Machine-learning estimates, not calculations

crystal & theory & W$_{sep}$ [J m-2] \\
\hline
ZrTe$_3$(001) with an Al(111) overlayer & ML-predicted r2SCAN+rVV10 & 0.73 \\
Pd(100) with a Pt$_3$Si(11$\bar{1}$) overlayer & ML-predicted r2SCAN+rVV10 & 3.56 \\